Sn3Rh2NiLa3 (P-62m, No. 189) by ML-r2SCAN meta-GGA → mean acoustic wave velocity 2.47 km/s
Sr3P2 (C2/m) by ML-r²SCAN+rVV10 → mean acoustic wave velocity 2.64 km/s